Q: What does ML-r²SCAN+rVV10 give for ordered AgIn0.5Ga0.5Te2 [I-4]?
A: The vibrational free energy (50 K) is 18.3 meV/atom.

Q: What does ML-r²SCAN+rVV10 give for BaCdMnTe3 [R3c]?
A: The vibrational free energy (50 K) is 16.2 meV/atom.

Task: estimate the ML-DFT-r2SCAN result for CsHoPbW2O9 [P-1].
Answer: vibrational free energy (50 K) 60.9 meV/atom

Q: What does ML-DFT-r2SCAN give for LaSi2 [R-3m]?
A: The vibrational free energy (50 K) is 37.9 meV/atom.

Q: What does ML-DFT-r2SCAN give for Mn3Ti8 [C2/m]?
A: The vibrational free energy (50 K) is 37.3 meV/atom.

Task: estimate the ML-DFT-r2SCAN result for La3NS3 [Pnma].
Answer: vibrational free energy (50 K) 35.8 meV/atom

Task: estimate the ML-r²SCAN+rVV10 result for Ag4Ti3Se8 [R-3m].
Answer: vibrational free energy (50 K) 23.5 meV/atom

Task: estimate the ML-DFT-r2SCAN result for rubidium hexafluorostannate(IV) [P42/mnm].
Answer: vibrational free energy (50 K) 40.5 meV/atom

Task: estimate the ML-r²SCAN+U result for Sr2CaFeO6 [Fm-3m].
Answer: vibrational free energy (50 K) 54.5 meV/atom

Q: What does ML-DFT-r2SCAN give for KNaDyTaO5 [P4/nmm]?
A: The vibrational free energy (50 K) is 57.4 meV/atom.

Task: estimate the ML-DFT-r2SCAN result for Fe8Cu [I4/mmm].
Answer: vibrational free energy (50 K) 38.7 meV/atom

Task: estimate the ML-DFT-r2SCAN result for CuVO3 [R-3].
Answer: vibrational free energy (50 K) 65.3 meV/atom

Task: estimate the ML-DFT-r2SCAN result for Rb2Mg(TeO3)2 [R-3m].
Answer: vibrational free energy (50 K) 53.5 meV/atom

Task: estimate the ML-DFT-r2SCAN result for HfPdAs [P-62m].
Answer: vibrational free energy (50 K) 23.4 meV/atom

Q: What does ML-DFT-r2SCAN give for barium holmium tantalate [Fm-3m]?
A: The vibrational free energy (50 K) is 51.1 meV/atom.

Task: estimate the ML-DFT-r2SCAN result for Ni2AlSi2 [P-3m1].
Answer: vibrational free energy (50 K) 49.1 meV/atom

Task: estimate the ML-DFT-r2SCAN result for Er2Hf4GaNiS9 [P63/mmc].
Answer: vibrational free energy (50 K) 36.2 meV/atom

Q: What does ML-DFT-r2SCAN give for cadmium germanium diphosphide [I-42d]?
A: The vibrational free energy (50 K) is 40.6 meV/atom.

Q: What does ML-DFT-r2SCAN give for YSc3(BO3)4 [R32]?
A: The vibrational free energy (50 K) is 98.4 meV/atom.

Q: What does ML-r²SCAN+U give for NaV5Cr3CoO14 [P-1]?
A: The vibrational free energy (50 K) is 70.8 meV/atom.

Task: estimate the ML-DFT-r2SCAN result for Ba2RaBe3F12 [Immm].
Answer: vibrational free energy (50 K) 59.0 meV/atom

Task: estimate the ML-DFT-r2SCAN result for Sr2ScSbO6 [R-3].
Answer: vibrational free energy (50 K) 60.1 meV/atom

Task: estimate the ML-DFT-r2SCAN result for Pt2InSi2 [C2/m].
Answer: vibrational free energy (50 K) 34.3 meV/atom

Task: estimate the ML-r²SCAN+U result for potassium trifluorocobaltate(II) [Pm-3m].
Answer: vibrational free energy (50 K) 40.7 meV/atom